Values estimated by a neural network:

ML-r²SCAN+rVV10 predicts that a CuAlS2 (110)/K (110) junction (remark: this method failed a lab check) has a work of separation W_sep of 0.78 J/m2. ML-r²SCAN+rVV10 with HSE06 band edges gives a Ba3P2O8 (0001)/4H SiC (0001)A stack a ΔEv (Ba3P2O8 relative to SiC) of -3.92 eV. ML-HSE06 + spin-orbit coupling gives the junction between AlSb and ZnS0.75Se0.25 on a (110) InAs substrate (remark: this method failed a lab check) a ΔEc (ZnS0.75Se0.25 relative to AlSb) of -1.00 eV. ML-HSE06 + spin-orbit coupling gives Mg0.0625Zn0.9375O/GaN on GaN(0001) (remark: this method failed a lab check) a ΔEc (GaN relative to Mg0.0625Zn0.9375O) of 0.26 eV.